Q: What does ML-r²SCAN give for the (111) surface of Os2TaIn intermetallic (Fm-3m, No. 225)?
A: The work function is 4.42 eV.

Task: estimate the ML-HSE result for AlCd8Mg2LiN8 (P312, No. 149).
Answer: predicted band gap 0.59 eV

Task: estimate the ML-r2SCAN+rVV10 with HSE06 band edges result for orthorhombic CaTiO3 (001) on top of sillenite Bi12GeO20 (110).
Answer: valence offset (film less substrate) -0.77 eV

Task: estimate the ML-r2SCAN+rVV10 result for sodium calcium bromide (Na2Ca3Br8) (C2/m, No. 12).
Answer: bulk modulus 19.4 GPa

Q: What does ML-r²SCAN give for GePN3 (Cc, No. 9)?
A: The hole mass is 2.18 m_e.

Q: What does an ML model of a dielectric-dependent hybrid + spin-orbit coupling give for the Y0.5Bi0.5ScO3/SrZr0.25Hf0.75O3 heterojunction, pseudomorphic on SrTiO3(001) (remark: this method failed a lab check)?
A: The hole barrier from the first layer into the second is 1.47 eV.

Task: estimate the ML-r²SCAN result for a neutral vacant sulfur site (VS) in Ag2SrGeS4 (P3221, No. 154) (in the sulfur-rich limit).
Answer: defect formation energy 1.68 eV

Q: What does ML-r²SCAN give for amorphous Fe49Co13Si23B15 (remark: a learned potential made the glass)?
A: The formation energy is -0.08 eV/atom.

Q: What does ML-HSE give for Ba2XeO6 (Fm-3m, No. 225)?
A: The energy of formation is -1.09 eV per atom.

Q: What does ML-r²SCAN give for thallium aluminum sulfide (TlAl3S5) (C2/m, No. 12)?
A: The static permittivity is 17.7.

Q: What does ML-HSE give for a nitrogen substitutional on oxygen (NO) in ZnO2 (zinc dioxide) (Pa-3, No. 205) (remark: further charges may be stable)?
A: The transition level above valence band (0/-1) is 2.01 eV.

Q: What does ML-r2SCAN+rVV10 give for P14H26N4O8S (P1, No. 1)?
A: The mean electron mass is 3.6 electron masses.

Task: estimate the ML-r²SCAN result for sodium vanadium oxide (Na7VO6) (P42/nnm, No. 134).
Answer: electronic permittivity 2.91

Q: What does ML-r²SCAN give for the (101) surface of Y4GeO8 (Pnma) (from the bulk band edges)?
A: The ionization potential is 5.66 eV.

Task: estimate the ML-r2SCAN+rVV10 with HSE06 band edges result for monolayer GaSe contacted by AuAl2 (111) (remark: this method failed a lab check).
Answer: electron barrier 0.74 eV

Q: What does ML-HSE06 on a learned potential's paths give for potassium diffusion via vacancies in rubidium potassium gallium fluoride (Rb2KGaF6) (Fm-3m, No. 225) (ion charge: 2, path: the easiest)?
A: The migration barrier is 0.81 eV.